Estimates for ideal, clean interfaces

{"compound": "Fe(110)/RhSi(110) interface", "method": "ML-estimated r²SCAN+rVV10", "remark": "this method has passed no lab check, and failed one on pairs that react", "work of separation [J/m^2]": 3.65}